{"compound": "GaAs₁₋ₓSbₓ (x = 0.75)/GaAs₁₋ₓSbₓ (x = 0.8125) interface, coherently strained to (001)-oriented ZnTe", "method": "ML-HSE06 + SOC", "remark": "this method failed a lab check", "valence band offset of the first layer with respect to the second layer [eV]": -0.01}